# Output of a DFT surrogate for possibly hypothetical materials

When orthorhombic Nb2AsO6F (space group Imma) is calculated with ML-r2SCAN, the total (electronic + ionic) dielectric constant is 58.9.
We ran ML-r2SCAN+rVV10 with HSE06 band edges on tetragonal CdAs2(110) contacted by trigonal ZrTe2(0001) (remark: this method failed a lab check) and found that its electron injection barrier is 0.79 eV.
We ran ML-r2SCAN+rVV10 on the orthorhombic V3B4(001)/hexagonal Ti5Si3(10-10) interface (remark: this method failed a lab check) and found that its work of separation is 4.89 J/m2.
When the β-Al0.25In0.25Ga1.5O3/β-AlGaO3 heterojunction, strained to β-In0.25Ga1.75O3 (001) is calculated with an ML model of a dielectric-dependent hybrid+SOC (remark: this method failed a lab check), the valence band step from the second layer to the first layer is 0.09 eV.
We ran ML-r2SCAN on tetragonal WTi2O6 (space group I41/amd) and found that its modulus of rigidity (G) is 107 GPa.
We ran ML-r2SCAN+rVV10 on monoclinic C6H17Ag2N3O5S2 (space group P21) and found that its effective mass of holes is 3.3 m₀.
When amorphous Ta75Zr16Ir9 oxide is calculated with ML-r2SCAN with HSE06's shift (remark: a learned potential made the glass; this method failed a lab check), the estimated Tauc optical gap is 4.42 eV.
When a-Ni62Mo23B15 is calculated with ML-r2SCAN (remark: a learned potential made the glass; the modulus is about 15% above a fully relaxed glass's), the Young's modulus is 157 GPa.